Machine-learning estimates, not calculations

polar orthorhombic HfO2, H_i-Na_i pair by ML-HSE06 → charge-neutral pair binding energy 3.49 eV